Estimates from a network trained on simulations (not simulated directly)

Calculations on FrUCl6 [R-3m, no. 166] with ML-r²SCAN+U+rVV10 yield a mh of 12.1 m_0.

Calculations on the dilute limit of Ag doping in α-aluminum with ML-r2SCAN yield an enthalpy of solution from the pure element of 0.21 eV.